Machine-learning estimates.

With ML-r2SCAN+rVV10, we obtain for YbCrBi (space group P4/nmm, #129) an energy of the lowest non-ferromagnetic order relative to the ferromagnetic state of -216 meV per magnetic atom.

Calculations on AgNiF2 (space group R-3m) with ML-r2SCAN meta-GGA yield a Curie-Weiss temperature θCW of 56 K.

Calculations on KCr₅Se₈ (space group C2/m, #12) with ML-r2SCAN shifted to the HSE06 gap yield a Δn(589 nm) of 0.52.

Calculations on La₂NiCuP₂ (space group P6̄m2, #187) with ML-r2SCAN meta-GGA yield a smallest principal value of unscreened ħω_p of 1.43 eV.

Calculations on Y3Ir2Ga2 (space group Pbcm) with ML-r2SCAN meta-GGA yield an ε″ (interband, 1.5 eV) of 24.0.

With ML-r2SCAN+rVV10 and r2SCAN, we obtain for CsGdTeSe (space group P63mc) a m_pol (holes) of 1.08 m_0.

Calculations on CaP2 (space group P21/c) with ML-r2SCAN meta-GGA yield an energy of the next conduction band above the lowest one of 0.10 eV.

With ML-r2SCAN meta-GGA, we obtain for K2Hf3O6(O2) (space group P-1) a maximum ωLO(Γ) of 913 1/cm.